Estimates for ideal, clean interfaces

Li(110)/NbSi$_2$(11−21) interface; ML-r2SCAN+rVV10 (remark: this method has passed no lab check, and failed one on pairs that react); work of interfacial separation per unit area: 2.16 J/m²
film of PdHg(110) on ZrRh$_3$(111); ML-r2SCAN+rVV10; interface separation energy: 2.99 J/m²
film of PtO$_2$(010) on BaZnOS(110); ML-r2SCAN+rVV10; interface separation energy: 1.41 J/m²
Zn(0001)/Si-terminated Ti$_3$SiC$_2$(0001) interface; ML-r2SCAN+rVV10 (remark: this method has passed no lab check, and failed one on pairs that react); work of interfacial separation per unit area: 1.71 J/m²
film of TiSi$_2$(111) (Fddd) on ZrH$_2$(101); ML-r2SCAN+rVV10; interface separation energy: 2.04 J/m²
film of Y$_5$Si$_3$(0001) on PtGe$_2$(110); ML-r2SCAN+rVV10; interface separation energy: 2.75 J/m²
film of Pt(110) on PbTe(111); ML-r2SCAN+rVV10 (remark: this method failed a lab check: work of separation); interface separation energy: 2.24 J/m²
film of BaAgSb(10-10) on SnSe(100) (Pnma); ML-r2SCAN+rVV10; interface separation energy: 0.73 J/m²